Values estimated by a neural network for known or invented materials (not simulated directly).

CsAcSnS₄ (No. 11)
functional: ML-r2SCAN+rVV10
predicted minimum direct energy gap: 2.79 eV

SrMgPF (No. 129)
functional: ML-HSE06
predicted minimum direct energy gap: 2.63 eV